Values estimated by a neural network for materials that may not exist (not first-principles results)

Formula, Method, Remark, ΦBn [eV]
PtSn/diamond(100) interface, ML-r2SCAN with HSE06 band edges, this method failed a lab check, 4.59
CoSn₂/In₂AsP(001) interface, ML-r2SCAN with HSE06 band edges, this method failed a lab check, 0.00